Output of a DFT surrogate for real and hypothetical materials.

ML-r²SCAN gives a (131)-oriented triclinic Cu₄AgAu₇ surface (P1̄, triclinic) a WF of 4.93 eV.

ML-r²SCAN+D3 predicts that melt-quenched amorphous S₈₂Sb₁₂Si₆ (remark: a learned potential made the glass) has a formation energy of -0.10 eV per atom.

ML-r²SCAN gives rhombohedral ZnPdF₆ (R3̄, rhombohedral) (at 300 K) an isotopically pure lattice thermal conductivity of 7.5 W/m·K.

ML-r²SCAN+rVV10 predicts that hexagonal YB₂(112̄0) covered by cubic Cu(100) (remark: this method failed a lab check) has a work of separation of 2.79 J/m².

ML-r²SCAN+rVV10 with HSE06 band edges gives trigonal SiO₂(011̄1) contacted by hexagonal PtSn(101̄0) (remark: this method failed a lab check) a barrier height Φ_Bn of 3.79 eV.

ML-HSE06 predicts that melt-quenched amorphous Ga₆₂Ge₁₀S₁₁Sb₁₇ (remark: a learned potential made the glass) has an estimated energy gap excluding band tails of 1.65 eV.

ML-r²SCAN+rVV10 with HSE06 band edges predicts that cubic La₂Hf₂O₇(110) covered by tetragonal BiOBr(001) has a band offset VBM(film) − VBM(substrate) of -1.26 eV.

ML-r²SCAN predicts that a-B₁₃Co₈₄Y₃ (remark: a learned potential made the glass; the modulus is about 15% above a fully relaxed glass's) has a Young's modulus E of 155 GPa.

ML-r²SCAN+rVV10 predicts that Cs2K2Sb2I (Immm) has a ΔH_f of -0.90 eV per atom.

ML-r²SCAN with hybrid band edges gives an a-Sr₀.₆Si₀.₄O₁.₀₂N₀.₂₅/MoSe₂ monolayer stack (remark: a learned potential made the glass; this method failed a lab check) a band offset CBM(insulator) − CBM(semiconductor) of 2.75 eV.

ML-r²SCAN+rVV10 gives cubic Na₉SbP₈ (Fm3̄m, cubic) an estimated energy band gap of 1.17 eV.

ML-HSE06 gives Ra3MgTaNbO9 (P3m1) (remark: without LO-TO splitting) a top zone-centre optical mode of 810 1/cm.